Estimates, from a fitted model

# ML-estimated coefficient of thermal conductivity [W/mK]
KFeGe2O6 is 3.7
Co0.97Ni0.03SbS is 6.6
cubic Sm3La5O12 (Ia-3d) is 2.7
MoN2 is 56
CoOBr is 5.8
Mo3Se4Cl is 2.9
PS3 is 3.5
Mg2Ge0.1Si0.9 is 4.7
CuAg0.97Na0.03S is 0.41
Sr7H12I2 is 1.9
Sc6FeSe2 is 2.4
MnMg2As2 is 3.8
H2.25Li6.75S3N is 2.3
NaLaCaWO6 is 1.8
Tl3SbSe3 is 0.32
ZnGeSb2 is 7.4
Cu0.7275Ni0.2425Sb2 is 25
Ca3.24Lu0.76Bi3 is 1.2
SrSH4O6 is 1.0
TmAG (Tm3Al5O12) is 9
CoMoSe3 is 3.6
Tc2H4O5 is 4.5
Na4MnZn6P6 is 2.5
Al0.36Ga0.64As is 13
K4SnTe3 is 0.9
Dy2Pd12Pt7 is 41
Ba0.19Tm0.001Mo1.809O4 is 5.7
monoclinic Tl0.001Fe0.55Mo1.449O4 (C2/m) is 5.4
Ba0.63Sr0.37F2 is 3.2
SrSnP2 is 2.9
Sc0.2Lu0.8I3 is 0.74
SmCuSbO is 11